Surrogate-model predictions

a NbIr(101) (P4/mmm)/Ag₂BaGeS₄(001) (I-42m) stack was studied in estimated r²SCAN+rVV10 (remark: this method failed a lab check: work of separation), where its separation work equals 2.04 J m⁻².
a Nb₃Au(111) (Pm-3n)/TiAl(101) (P4/mmm) stack was studied in estimated r²SCAN+rVV10, where its separation work equals 3.51 J m⁻².
a ScSi(111) (Cmcm)/Hf₃AlN(001) (Cmcm) stack was studied in estimated r²SCAN+rVV10, where its separation work equals 2.38 J m⁻².
Within estimated r²SCAN+rVV10, a Co₃O₄(100) (Fd-3m)/Ba₂MgWO₆(100) (Fm-3m) stack is found to have a separation work of 2.41 J m⁻².
Within estimated r²SCAN+rVV10, a FeNi₃(110) (Pm-3m)/MgH₂(100) (P4₂/mnm) stack (remark: this method failed a lab check: work of separation) is found to have a separation work of 2.47 J m⁻².
Pm-3m NbIr3(110) on P-3m1 Pr2O2Se(0001) was studied in estimated r²SCAN+rVV10 (remark: this method failed a lab check: work of separation), where its separation work equals 1.99 J m⁻².
Within estimated r²SCAN+rVV10, P-3m1 SrMg2Bi2(0001) on Fm-3m PbSe(111) is found to have a separation work of 0.55 J m⁻².
TiN(001) on top of Re-ended rhenium diboride-structured ReB₂(0001) was studied in estimated r²SCAN+rVV10 (remark: this method has passed no lab check, and failed one on pairs that react), where its ideal work of separation (W_sep) equals 2.96 J m⁻².